Properties predicted by machine learning for real and hypothetical materials:

[ML-r2SCAN with HSE06 band edges] orthorhombic Sr2Hf4VGe2N11 (No. 36), Lu_Sr defect (remark: further charges may be stable): (+/0) level relative to the valence band maximum = 2.23 eV
[ML-HSE06 hybrid DFT] cubic NbRuSb (No. 216), S_Sb defect (remark: further charges may be stable): (+/0) level relative to the valence band maximum = 0.98 eV
[ML-DD-RSH-CAM] orthorhombic AgCd2BS4 (No. 31), S_i defect (remark: further charges may be stable): (+/0) level relative to the valence band maximum = 0.82 eV
[ML-r2SCAN with HSE06 band edges] orthorhombic calcium metastannate (No. 62), F_O defect (remark: further charges may be stable): (+/0) level relative to the valence band maximum = 4.15 eV
[ML-r2SCAN with HSE06 band edges] monoclinic Ba2SrWO6 (No. 12), C_O defect (remark: further charges may be stable): (+/0) level relative to the valence band maximum = 3.13 eV
[ML-HSE06 hybrid DFT] Fr2LiNbS4 (P-1), Fr vacancy (remark: further charges may be stable): (+/0) level relative to the valence band maximum = 0.41 eV
[ML-r2SCAN with HSE06 band edges] monoclinic BaZrGe2O7 (No. 5), Sn_O defect (remark: further charges may be stable): (+/0) level relative to the valence band maximum = 3.45 eV
[ML-r2SCAN with HSE06 band edges] triclinic Ba(AsF6)F (No. 2), K_Ba defect (remark: further charges may be stable): (+/0) level relative to the valence band maximum = 0.68 eV
[ML-HSE06 hybrid DFT] rhombohedral nickel orthovanadate (No. 166), v_O defect (remark: further charges may be stable): (+/0) level relative to the valence band maximum = 2.78 eV
[ML-HSE06 hybrid DFT] orthorhombic Sr9MgCu10O20 (No. 56), O_i defect (remark: further charges may be stable): (+/0) level relative to the valence band maximum = 0.19 eV
[ML-HSE06 hybrid DFT] In3GaP4 (P-43m), Si on Ga's site (remark: further charges may be stable): (+/0) level relative to the valence band maximum = 1.58 eV
[ML-HSE06 hybrid DFT] rhombohedral Na3Ag3W2O6F6 (No. 148), H_i defect (remark: further charges may be stable): (+/0) level relative to the valence band maximum = 2.61 eV
[ML-r2SCAN with HSE06 band edges] monoclinic LaYCoAlO6 (No. 10), V_O defect (remark: further charges may be stable): (+/0) level relative to the valence band maximum = 2.91 eV
[ML-HSE06 hybrid DFT] BeAu2GeSe4 (I-4), Be on Se's site (remark: further charges may be stable): (+/0) level relative to the valence band maximum = 0.39 eV
[ML-r2SCAN with HSE06 band edges] Ru2Mg4O9 (P-3c1), interstitial Ru (remark: further charges may be stable): (+/0) level relative to the valence band maximum = 2.48 eV
[ML-HSE06 hybrid DFT] cubic Na2PtH6 (No. 225), Mg_Na defect (remark: further charges may be stable): (+/0) level relative to the valence band maximum = 4.51 eV
[ML-DD-RSH-CAM] cubic Ca3SnTe4 (No. 221), Te_Ca defect (remark: further charges may be stable): (+/0) level relative to the valence band maximum = 0.01 eV
[ML-HSE06 hybrid DFT] ScGa3N4 (Cm), O on N's site (remark: further charges may be stable): (+/0) level relative to the valence band maximum = 3.36 eV
[ML-r2SCAN+rVV10 with HSE06 band edges] cubic copper vanadium telluride (No. 215), H_i defect (remark: further charges may be stable): (+/0) level relative to the valence band maximum = 0.37 eV
[ML-HSE06 hybrid DFT] cubic carborundum (No. 216), N_C defect (remark: further charges may be stable): (+/0) level relative to the valence band maximum = 2.20 eV
[ML-r2SCAN with HSE06 band edges] tetragonal Si2CO6 (No. 141), Cl_O defect (remark: further charges may be stable): (+/0) level relative to the valence band maximum = 3.82 eV
[ML-r2SCAN with HSE06 band edges] monoclinic Ag2Y2SeS3 (No. 5), Se_Y defect (remark: further charges may be stable): (+/0) level relative to the valence band maximum = 0.55 eV
[ML-HSE06 hybrid DFT] orthorhombic C4H6MnO5 (No. 33), Al_C defect (remark: further charges may be stable): (+/0) level relative to the valence band maximum = 1.16 eV
[ML-HSE06 hybrid DFT] MgPdO3 (R3c), interstitial H (remark: further charges may be stable): (+/0) level relative to the valence band maximum = 1.91 eV